Within ML-r2SCAN+rVV10, amorphous As30Ag10Sn10Te50 (remark: a learned potential made the glass) is found to have a Young's modulus of elasticity of 26 GPa.
Within ML-r2SCAN with HSE06 band edges, Ta₃B₄ in contact with boron arsenide (001) (remark: this method failed a lab check) is found to have an n-type Schottky barrier height of 1.3 eV.